These calculated values have been blurred a little, so none is exact

Task: estimate the approximate HSE06 result for interstitial H next to interstitial O in monoclinic ZrO2.
Answer: depth of the +1/-1 level below the CBM 2.93 eV